{"compound": "Li2Y5Ni11Sb2", "space_group": "I4/mcm", "method": "ML-r²SCAN", "ΔHf (incl. SOC) [eV/atom]": -0.45}
{"compound": "ScAsSe₃", "space_group": "R3m", "method": "ML-r²SCAN", "first moment of the normalized phonon density of states [cm^-1]": 144}